| crystal | functional | interface energy [J/m²] |
|---|---|---|
| interface between V3Si and Cd2SeTe(110) | ML-DFT (r2SCAN) | 1.1 |
| interface between ZrSi2 and ZnSe(110) | ML-DFT (r2SCAN) | 0.2 |
| interface between TiCu2Al and GaN(10-10) | ML-DFT (r2SCAN) | 0.8 |
| Sb on AlN(0001) | ML-DFT (r2SCAN) | 1.9 |
| interface between Nb3In and BAs(110) | ML-DFT (r2SCAN) | 0.7 |
| interface between Ta3B4 and CdSe(000-1) | ML-DFT (r2SCAN) | 1.4 |
| interface between VGe2 and AlGaN2(000-1) | ML-DFT (r2SCAN) | 2.0 |
| interface between CoSi and CdZnTe2(001) | ML-DFT (r2SCAN) | 1.8 |
| interface between Zr2Si and CdS(000-1) | ML-DFT (r2SCAN) | -0.8 |
| interface between TiAl and SiGe(100) | ML-DFT (r2SCAN) | 0.4 |
| interface between InP3 and c-BN(001) | ML-DFT (r2SCAN) | 4.2 |
| interface between TiNi3 and Si(100) | ML-DFT (r2SCAN) | 0.5 |
| interface between NbAu2 and Si(111), with segregated Mo | ML-DFT (r2SCAN) | 0.8 |
| interface between CoZn13 and 6H-SiC(000-1) | ML-DFT (r2SCAN) | 1.7 |
| interface between RhO2 and diamond(111) | ML-DFT (r2SCAN) | 2.4 |
| interface between Gd3Si5 and Ge(110) | ML-DFT (r2SCAN) | 0.0 |